These calculated values have been blurred a little, so none is exact

Formula & Case & Method & Transition level above valence band (-1/-3) [eV] \\
\hline
polar orthorhombic HfO2 & nearest-neighbor pair of a hydrogen interstitial and carbon substituting for oxygen & approximate HSE06 & 4.66 \\